Estimates for ideal, clean interfaces

We ran surrogate r2SCAN+rVV10 on rhombohedral PtTe(0001) on tetragonal SnO2(110) (remark: this method failed a lab check: work of separation) and found that its work of separation is 0.49 J/m². When cubic ScSe(100) on orthorhombic antiperovskite Ba3GeO(010) is calculated with surrogate r2SCAN+rVV10 (remark: this method failed a lab check: work of separation), the work of separation is 0.83 J/m². We ran surrogate r2SCAN+rVV10 on cubic ScS(100) on hexagonal ZrNi3(10-11) and found that its work of separation is 2.53 J/m². When Pm-3m Pd3Sn(110) on Fm-3m Al(110) is calculated with surrogate r2SCAN+rVV10, the work of separation is 4.55 J/m². When hexagonal Mg(0001) on tetragonal TiAl(110) is calculated with surrogate r2SCAN+rVV10, the work of separation is 1.91 J/m². When Fm-3m Al(111) on Pm-3m SrMg(100) is calculated with surrogate r2SCAN+rVV10, the work of separation is 1.49 J/m². When cubic YPd3(111) on rhombohedral Ti5Al2C3(0001) is calculated with surrogate r2SCAN+rVV10, the work of separation is 3.91 J/m². We ran surrogate r2SCAN+rVV10 on monoclinic PbTi3O7(100) on cubic GeTe(110) and found that its work of separation is 0.4 J/m².